Values estimated by a neural network for real and hypothetical materials (not simulated directly)

compound & symmetry & system & functional & mean electron effective mass [m_e] \\
\hline
Sr$_{2}$Sn$_{2}$CuFeO$_{6}$ & Pmc2$_{1}$ & - & ML-r2SCAN+U & 0.83 \\
NbIn4BiO10 & I-42d & - & ML-DFT-r2SCAN & 0.91 \\
Ca$_{2}$TaTeO$_{6}$ & P2$_{1}$/c & - & ML-r2SCAN+U & 1.11 \\
InAsS$_{3}$ & Aea2 & - & ML-r2SCAN+rVV10 & 0.50 \\
YCo$_{2}$O$_{4}$Br & Immm & - & ML-DFT-r2SCAN & 1.52 \\
Cu$_{2}$NbMoO$_{6}$ & C2/m & - & ML-r2SCAN+U & 0.98 \\
RbHg2MoCl8 & P-1 & - & ML-r2SCAN+U+rVV10 & 1.06 \\
Ni(ClH$_{3}$)$_{2}$C$_{2}$O$_{4}$ & C2/c & - & ML-r2SCAN+U+rVV10 & 21.5 \\
K$_{21}$Ag$_{3}$Te$_{8}$F$_{8}$ & Cm & carriers: electrons & ML-HSE06 with spin-orbit coupling where it matters & 0.38 \\
CsRbThTe$_{3}$ & Cmcm & - & ML-r2SCAN+rVV10 & 1.07 \\
Rb$_{3}$LaZr$_{3}$O$_{9}$ & C2/c & - & ML-r2SCAN+rVV10 & 0.97 \\
Sb$_{2}$OF$_{8}$ & P2/c & - & ML-r2SCAN+rVV10 & 0.74 \\
Na2ZrTeO6 & P21/c & - & ML-r2SCAN+rVV10 & 0.62 \\
K$_{2}$AgTlF$_{6}$ & P2$_{1}$/c & - & ML-DFT-r2SCAN & 0.64 \\
MgAl$_{2}$SnAs$_{4}$ & I-42m & - & ML-r2SCAN+rVV10 & 0.233 \\
CH3LiN2O & P212121 & - & ML-r2SCAN+rVV10 & 1.55 \\
Ra$_{4}$RhAsBr$_{2}$ & P2/m & - & ML-r2SCAN+rVV10 & 0.79 \\
NaCr$_{3}$PbF$_{13}$ & P1 & - & ML-r2SCAN+U & 5.3 \\
CdInAlTe3Se & P1 & - & ML-r2SCAN+rVV10 & 0.234 \\
KCN$_{3}$O$_{6}$ & P2$_{1}$/c & - & ML-DFT-r2SCAN & 15.2 \\
BeMn$_{4}$SiB$_{4}$PoO$_{12}$ & I-4 & - & ML-r2SCAN+U+rVV10 & 1.00 \\
Cs$_{8}$Rb$_{5}$Te$_{3}$Ir$_{3}$O$_{14}$ & P-1 & - & ML-DFT-r2SCAN & 8.1 \\
NaCs$_{2}$F$_{3}$ & Pmmn & - & ML-DFT-r2SCAN & 0.46 \\
Nb3Se4S4I4 & C2/c & - & ML-r2SCAN+rVV10 & 2.65 \\